Estimates for ideal, clean interfaces

Task: estimate the ML-r2SCAN+rVV10 result for the P4/mmm PdHg(110)/Fm-3m Cu(110) interface.
Answer: work of separation (WoS) 2.5 J m⁻²

Q: What does ML-r2SCAN+rVV10 give for the I4/mmm MoSi2(101)/Pm-3m BaSnO3(100) interface (remark: this method failed a lab check: work of separation)?
A: The work of separation (WoS) is 2.66 J m⁻².

Q: What does ML-r2SCAN+rVV10 give for the I41/amd Sn(100)/I4/mmm Pt2Si(100) interface?
A: The work of separation (WoS) is 1.96 J m⁻².

Task: estimate the ML-r2SCAN+rVV10 result for the P-3m1 BaMg2P2(10-11)/Pmc21 InGaN2(110) [wurtzite (10-10)] interface.
Answer: work of separation (WoS) 1.33 J m⁻²

Q: What does ML-r2SCAN+rVV10 give for the P63/mmc WS2(0001)/Cmce KO(111) interface?
A: The work of separation (WoS) is 0.3 J m⁻².

Q: What does ML-r2SCAN+rVV10 give for the Pm-3n Nb3Au(110)/Cmcm FeAl6(100) interface?
A: The work of separation (WoS) is 3.96 J m⁻².

Q: What does ML-r2SCAN+rVV10 give for the Pnma Co2Si(101)/P-3m1 MgI2(0001) interface (remark: this method failed a lab check: work of separation)?
A: The work of separation (WoS) is 0.49 J m⁻².

Task: estimate the ML-r2SCAN+rVV10 result for I4/mmm TiH2(112) on Pm-3m HfIr3(100).
Answer: work of separation (WoS) 4.04 J m⁻²

Q: What does ML-r2SCAN+rVV10 give for the Im-3m K(100)/Fm-3m ZrN(100) interface?
A: The work of separation (WoS) is 0.41 J m⁻².

Task: estimate the ML-r2SCAN+rVV10 result for the Im-3m W(100)/Fm-3m TiC(100) interface.
Answer: work of separation (WoS) 6.16 J m⁻²

Task: estimate the ML-r2SCAN+rVV10 result for the P63/mmc Tm(10-11)/P63/mmc Hf(10-10) interface.
Answer: work of separation (WoS) 2.95 J m⁻²

Q: What does ML-r2SCAN+rVV10 give for the I4/mmm NbGa3(001)/Pnma SrNbO3(101) interface?
A: The work of separation (WoS) is 1.95 J m⁻².

Task: estimate the ML-r2SCAN+rVV10 result for the I4/mmm Cs2HgO2(001)/P63/mmc K3Sb(0001) interface.
Answer: work of separation (WoS) 0.31 J m⁻²

Q: What does ML-r2SCAN+rVV10 give for the P63/mmc Ru(0001)/Fm-3m K2S(111) interface (remark: this method failed a lab check: work of separation)?
A: The work of separation (WoS) is 0.57 J m⁻².

Q: What does ML-r2SCAN+rVV10 give for Fm-3m Na2O(111) on Pnma Ca3AsN(110)?
A: The work of separation (WoS) is 0.83 J m⁻².

Q: What does ML-r2SCAN+rVV10 give for the P63/mmc Ru2B3(10-12)/Fm-3m LuS(100) interface?
A: The work of separation (WoS) is 2.61 J m⁻².

Task: estimate the ML-r2SCAN+rVV10 result for the P4/mmm MnPd(110)/Pnma BaCl2(001) interface (remark: this method failed a lab check: work of separation).
Answer: work of separation (WoS) 0.59 J m⁻²

Q: What does ML-r2SCAN+rVV10 give for the Cmcm Pd3Te2(010)/I4/mcm Cr5B3(001) interface?
A: The work of separation (WoS) is 3.8 J m⁻².

Task: estimate the ML-r2SCAN+rVV10 result for the P6/mmm HfB2(0001)/P42/mnm IrO2(100) interface.
Answer: work of separation (WoS) 5.91 J m⁻²

Q: What does ML-r2SCAN+rVV10 give for the Pm-3m YPt3(100)/Pnma SrSnO3(010) interface (remark: this method failed a lab check: work of separation)?
A: The work of separation (WoS) is 3.65 J m⁻².

Q: What does ML-r2SCAN+rVV10 give for the Pm-3m HoTl(100)/Cmcm ZrSi2(010) interface?
A: The work of separation (WoS) is 3.68 J m⁻².

Task: estimate the ML-r2SCAN+rVV10 result for CuAl2-type Ni2B(101) with a Pt(001) overlayer (remark: this method has passed no lab check, and failed one on pairs that react).
Answer: interfacial cleavage energy 4.34 J m⁻²

Task: estimate the ML-r2SCAN+rVV10 result for the P6/mmm YSi2(10-11)/I4/mmm Ba2ZrO4(001) interface (remark: this method failed a lab check: work of separation).
Answer: work of separation (WoS) 0.76 J m⁻²

Q: What does ML-r2SCAN+rVV10 give for the R-3c Zr3O(0001)/P63/mmc LiO(0001) interface (remark: this method failed a lab check: work of separation)?
A: The work of separation (WoS) is 11.33 J m⁻².

Q: What does ML-r2SCAN+rVV10 give for the Pm-3m CoAl(100)/Fd-3m SrPd2(100) interface?
A: The work of separation (WoS) is 3.58 J m⁻².

Q: What does ML-r2SCAN+rVV10 give for the Pm-3n Nb3Au(110)/R-3c NdAlO3(10-14) interface (remark: this method failed a lab check: work of separation)?
A: The work of separation (WoS) is 2.47 J m⁻².

Task: estimate the ML-r2SCAN+rVV10 result for Os(0001) on LaScO3(100) (orthorhombic perovskite structure) (remark: this method failed a lab check: a work of adhesion's change between two substrates).
Answer: interfacial cleavage energy 1.65 J m⁻²

Task: estimate the ML-r2SCAN+rVV10 result for La(111) on YSi(010) (CrB structure) (remark: this method has passed no lab check, and failed one on pairs that react).
Answer: interfacial cleavage energy 1.78 J m⁻²

Q: What does ML-r2SCAN+rVV10 give for the P42/mnm TaO2(101)/P41212 SiO2(101) interface (remark: this method failed a lab check: work of separation)?
A: The work of separation (WoS) is 2.75 J m⁻².

Q: What does ML-r2SCAN+rVV10 give for Pm-3m TmAu(110) on P21/m Ta2Se3(10-1)?
A: The work of separation (WoS) is 1.7 J m⁻².

Task: estimate the ML-r2SCAN+rVV10 result for P63/mmc Lu(10-11) on I-42m V3S(100).
Answer: work of separation (WoS) 3.31 J m⁻²

Q: What does ML-r2SCAN+rVV10 give for the P6/mmm CoSn(0001)/P63/mmc Ti(0001) interface?
A: The work of separation (WoS) is 5.11 J m⁻².